Provenance: each value below was estimated by a machine-learned model emulating the named method, and none was calculated or measured. Some random noise has been added.

The binding energy Eb for neutral pair from neutral constituents (positive if bound) for tantalum replacing germanium neighboring hydrogen replacing germanium in zincblende SiGe (F-43m, ordered alloy), according to ML-HSE06, is 2.4 eV.
We report the ML-HSE06 pair binding energy for neutral pair from neutral constituents (energy cost of separating the pair) for an Au–Mg defect pair (Au_i–Mg_Cu) in cuprite Cu2O as 1.73 eV.
The ML-HSE06 prediction for the Eb (neutral defects, positive means attraction) of a defect pair of Ba at the Si position and Co at an interstitial site (Ba_Si–Coᵢ) in zinc-blende Si₀.₅Ge₀.₅ (ordered alloy phase) is about 2.21 eV.
Our ML-r2SCAN+rVV10 estimate of the relaxed work of separation (impurity left on the energetically preferred surface) for CuPd (110)/WO₂ (100) with 13.5 atoms of P per square nanometre between film and substrate (remark: this method has passed no lab check, and failed one on pairs that react) is about 1.53 J m-2.
Modelling a defect pair of a scandium interstitial and a vanadium interstitial in cubic indium oxide with ML-HSE06, one finds that the E_bind (neutral pair from neutral constituents, positive means attraction) is -0.6 eV.
According to ML-r2SCAN+rVV10, the impurity-modified work of separation for the interface between W (110) and TaN-terminated Ta₂N (101̄1) containing H at 2.8 atoms per nm² (remark: this method has passed no lab check, and failed one on pairs that react) equals 3.5 J m-2.
For the total binding energy of the InSb2V complex in diamond cubic elemental silicon (Fd-3m, no. 227) (remark: all defects neutral), ML-HSE06 yields 4.8 eV.
The dopant segregation energy that ML-r2SCAN assigns to the NbIr₃ (relaxed from COD 1538111)/Ge (001) interface with the Be_Ge substitutional defect (remark: an idealized interface) is -1.21 eV.
The pairing energy (neutral defects, positive if bound) obtained with ML-HSE06 for a vacancy of As next to interstitial N in cubic BAs (F-43m) is 4.7 eV.
The ML-HSE06 prediction for the interstitial trapping energy (energy before capture minus energy after, neutral charge states throughout) of the defect in Si made by adding an interstitial O atom to the vacancy-dopant cluster In4V is about 1.15 eV.
Checked the ML-HSE06 complex binding energy (neutral defects, energy released on pairing) for C on Si's site next to interstitial Cr in diamond cubic Si (Fd-3m) and got 0.1 eV.
Density functional theory with ML-r2SCAN puts the segregation energy (final minus initial energy as the dopant leaves the semiconductor interior for the best interface site) for TiAl₂ on Si (110) with an interstitial N atom at the interface (remark: an idealized interface) at -2.1 eV.
The ML-r2SCAN result for the minimum segregation energy (interface minus semiconductor interior, at the most favourable site) of one Hf atom in an interstitial position at the junction of Pt and Ge (111) (remark: an idealized interface) is -4.0 eV.
